Estimates, from a fitted model

Inset: Nd2O3Ge6 (Cmcm); ML-estimated mean atomic volume = 18.10 Å³/atom.
Inset: Cl₂Cr₃Cs₂F₆; ML-estimated mean atomic volume = 19.30 Å³/atom.
Inset: C₂EuRh; ML-estimated mean atomic volume = 14.35 Å³/atom.
Inset: BaH₂CSeO₃F; ML-estimated mean atomic volume = 13.44 Å³/atom.
Inset: Cs₂F₁₀K₅Pr; ML-estimated mean atomic volume = 20.8 Å³/atom.
Inset: Ge₃O₁₂Sc₂Sr₃; ML-estimated mean atomic volume = 13.02 Å³/atom.
Inset: HgH3B3S3BrN3; ML-estimated mean atomic volume = 15.74 Å³/atom.
Inset: Fe₃PW₃; ML-estimated mean atomic volume = 12.82 Å³/atom.
Inset: AlS₂; ML-estimated mean atomic volume = 19.15 Å³/atom.
Inset: Na2Zr2As2O; ML-estimated mean atomic volume = 19.56 Å³/atom.